Values estimated by a neural network for materials that may not exist (not calculations):

We ran ML-r²SCAN+rVV10 with HSE06 band edges on Ba4As2O (101) [I4/mmm] contacted by HfN (100) [Fm-3m], lattice match 2 (remark: this method failed a lab check) and found that its Schottky barrier height for electrons is -0.2 eV.
When a CaO (100) [Fm-3m]/BaHBr (001) [P4/nmm] heterostructure is calculated with ML-r²SCAN+rVV10 with HSE06 band edges, the band offset VBM(CaO) − VBM(BaHBr) is 1.1 eV.
We ran ML-HSE06 + SOC on the Zn0.4375Cd0.5625Se/Al0.5625Ga0.4375As0.375Sb0.625 heterojunction (substrate: InP(110)) (remark: this method failed a lab check) and found that its band offset VBM(Zn0.4375Cd0.5625Se) − VBM(Al0.5625Ga0.4375As0.375Sb0.625) is -1.3 eV.
We ran ML-r2SCAN on a dilute Au solute in Zn (space group Fm-3m) and found that its solution energy relative to the elemental solute is -0.1 eV.
When the Hg0.25Cd0.6875Mg0.0625Te/CdSe0.125Te0.875 heterojunction (substrate: InSb(110)) is calculated with ML-HSE06 + SOC (remark: this method failed a lab check), the band offset CBM(CdSe0.125Te0.875) − CBM(Hg0.25Cd0.6875Mg0.0625Te) is 0.1 eV.
When an AlGa3N4 (010) [Cm] [wurtzite (11-20)]/SrSnO3 (010) [Pnma] heterostructure, lattice match 3 is calculated with ML-r²SCAN+rVV10 with HSE06 band edges, the band offset VBM(AlGa3N4) − VBM(SrSnO3) is 1.3 eV.
We ran ML-r2SCAN on MgRu2Si (space group Fm-3m, #225) and found that its bulk modulus K is 211 GPa.
When RaTi4Ge2O13 (space group P4/n) is calculated with ML-r²SCAN+U, the mean linear CTE at 300 K is 7 10⁻⁶/K.